1. glassy 89.8HfO2–8.2ZrO2–2Nb2O5 (mol%): ML-DFT-r2SCAN (remark: a learned potential made the glass) total dielectric constant (electronic + ionic) 20.0
2. amorphous Zn73W23S4 oxide: ML-DFT-r2SCAN (remark: a learned potential made the glass) total dielectric constant (electronic + ionic) 12.6
3. glassy Ge4Se62Te34: ML-DFT-r2SCAN (remark: a learned potential made the glass) total dielectric constant (electronic + ionic) 18.3
4. glassy 59.7ZrO2–35.6HfO2–4.7Al2O3 (mol%): ML-DFT-r2SCAN (remark: a learned potential made the glass) total dielectric constant (electronic + ionic) 21.1